Estimates for ideal, clean interfaces

With ML-r²SCAN+rVV10, we obtain for Fddd titanium disilicide (010)/C2/c Pd5B2(100) an ideal work of separation of 3.4 J m-2. With ML-r²SCAN+rVV10, we obtain for silver(001) bonded to bixbyite-structured yttrium oxide (110) (remark: this method failed a lab check: a work of adhesion's change between two substrates) an ideal work of separation of 0.9 J m-2. Calculations on palladium(111) bonded to orthorhombic perovskite-structured lanthanum gallate (010) with ML-r²SCAN+rVV10 (remark: this method failed a lab check: a work of adhesion's change between two substrates) yield an ideal work of separation of 1.9 J m-2. Calculations on R-3m Ti8C5(0001)/Fm-3m tin telluride (100) with ML-r²SCAN+rVV10 (remark: this method failed a lab check: work of separation) yield an ideal work of separation of 3 J m-2. Calculations on Fd-3m YIr2(110) on Pnma NdRhO3(100) with ML-r²SCAN+rVV10 (remark: this method failed a lab check: work of separation) yield an ideal work of separation of 3.8 J m-2. Calculations on P4/mmm platinum manganese (110)/F-43m zinc sulfide (110) with ML-r²SCAN+rVV10 (remark: this method failed a lab check: work of separation) yield an ideal work of separation of 1.2 J m-2. Calculations on CuPd(110) bonded to indium oxide (0001) (corundum type) with ML-r²SCAN+rVV10 (remark: this method failed a lab check: a work of adhesion's change between two substrates) yield an ideal work of separation of 1.6 J m-2. Calculations on Pnma lead chloride (100)/F-43m gallium antimonide (110) with ML-r²SCAN+rVV10 yield an ideal work of separation of 0.4 J m-2.